Surrogate-model predictions

F-43m CdS(110) on I4/mmm Bi2O2Te(103) by surrogate r2SCAN+rVV10 -> work of separation 0.6 J/m²
P4/mmm MnIr(112) on Im-3m Mo(100) by surrogate r2SCAN+rVV10 -> work of separation 4.7 J/m²
tetragonal Nb3Si2(111) with a bcc Mo(110) overlayer by surrogate r2SCAN+rVV10 -> work of separation 4.4 J/m²
tetragonal Si3Ge(112) [diamond structure (110)] with a hexagonal ScB2(10-11) overlayer by surrogate r2SCAN+rVV10 (remark: this method failed a lab check: work of separation) -> work of separation 2.5 J/m²
film of TiN(001) on matlockite-type LaOBr(001) by surrogate r2SCAN+rVV10 (remark: this method failed a lab check: a work of adhesion's change between two substrates) -> work of separation 0.4 J/m²
cubic KCl(110) with a pyrite-type PdSb2(110) overlayer by surrogate r2SCAN+rVV10 (remark: this method failed a lab check: work of separation) -> work of separation 0.5 J/m²
Pnma PtGe(001) on Pm-3m TbZn(110) by surrogate r2SCAN+rVV10 -> work of separation 2.7 J/m²
pyrite-type PtAs2(110) with a β-PbF2(110) overlayer by surrogate r2SCAN+rVV10 -> work of separation 0.6 J/m²